Source of all values: a machine-learned model estimating the named method's output, not calculations or measurements. Some random noise has been added.

For Hf3Ge2 on silicon (001) with one chlorine atom in an interstitial position at the interface (remark: an idealized interface), the interface segregation energy (referenced to the dopant inside the semiconductor, negative if the best interface site attracts it) at the ML-predicted r2SCAN level of theory is -3.75 eV.
The ML-predicted r2SCAN number for the work of adhesion (energy per area to part the interface into relaxed surfaces, leaving the impurity where the energy is lower) of tin (100) deposited over an amount of nitrogen equivalent to 1.08 ML on dimolybdenum boride (101) (CuAl2 structure) (remark: not checked against measurements) is about 0.7 J/m².
Note that the ML-predicted HSE06 total binding energy for a cluster of one Se and three N substituted next to a vacancy in α-germanium (remark: all defects neutral) is 8.1 eV.
In this work, the Eb (neutral defects, > 0 is attractive) for Br on Si's site next to interstitial H in zinc-blende SiGe (F-43m, an ordered alloy) at the ML-predicted HSE06 level is 1.95 eV.
ML-predicted HSE06 predicts the E_b (energy released on pairing) for neutral defects for the Ru_{i}–La_{Si} center in diamond cubic Si to be about 2.3 eV.
Note that the ML-predicted r2SCAN segregation energy (dopant energy at the best interface site minus that inside the semiconductor) for interstitial cobalt at the junction of potassium and SiGe (110) (remark: an idealized interface) is -1.4 eV.
The table lists the ML-predicted r2SCAN minimum segregation energy (interface minus semiconductor interior, at the most favourable site) for one nitrogen atom in place of a host Si atom located at the silicon (001)/YGe boundary (remark: an idealized interface) as -2.1 eV.
The ML-predicted HSE06 prediction for the binding energy (positive if they attract) (between neutral defects) of the H_O–Naᵢ center in alpha-Al₂O₃ (R3̄c) is 3.0 eV.
What does ML-predicted HSE06 give for the binding energy Eb (isolated defects minus complex) for neutral defects of the H interstitial next to the Sc interstitial (H_i–Sc_i) in hexagonal lanthanum sesquioxide? 1.5 eV.
ML-predicted HSE06 puts the pairing energy (neutral defects, positive means attraction) for an Au–Cd defect pair (Au_Si–Cd_Si) in zinc-blende Si0.5Ge0.5 (F-43m, an ordered alloy) at 0.4 eV.
Result for an overlayer of tantalum (110) on hafnium oxide (-111) (baddeleyite structure) with 9.2 atoms/nm² of chlorine at the buried interface (remark: not checked against measurements), ML-predicted r2SCAN level, impurity-modified work of separation: 0.31 J/m².
The predicted interstitial trapping energy for the Ni_i defect attached to a vacancy whose nearest neighbours include two In in Ge (remark: all defects neutral), using ML-predicted HSE06, is 2.0 eV.
For a complex of a Pd substitutional and W in an interstitial position in α-germanium, the ML-predicted HSE06 binding energy (energy released on pairing) for neutral pair from neutral constituents is about 2.00 eV.
In the ML-predicted r2SCAN description of an interface holding 6.8e14 aluminum atoms per square centimetre between rhodium (111) and zirconia (-111) (baddeleyite structure) (remark: not checked against measurements), the relaxed work of adhesion is about 1.23 J/m².
The ML-predicted HSE06 result for the incremental interstitial binding energy of the defect in diamond cubic silicon made by adding fluorine at an interstitial site to a vacant site bordered by three B in substitutional positions (remark: all defects neutral) is 3.5 eV.
Evaluating the binding energy (positive if they attract) (between neutral defects) for interstitial Ta next to interstitial W in diamond-cubic Ge (Fd-3m) with ML-predicted HSE06 gives 1.62 eV.
[ML-predicted HSE06] The E_bind for neutral pair from neutral constituents (> 0 is attractive) for Pd_i–S_Ge in Ge is 1.3 eV.
In the case of tungsten (bcc) on silicon (110) with ruthenium at an interstitial site at the interface (remark: an idealized interface), the segregation energy (best interface site versus semiconductor bulk, negative values favour pile-up) from ML-predicted r2SCAN is -2.1 eV.
